# Predictions of a model fitted to DFT (not calculations)

We ran ML-DFT-r2SCAN on Y$_2$HfGaFe$_{16}$Ge$_2$ (No. 164) and found that its interband imaginary permittivity ε″ at 3 eV is 14.
When La$_2$InSn$_3$ (No. 69) is calculated with ML-DFT-r2SCAN, the interband imaginary permittivity ε″ at 3 eV is 14.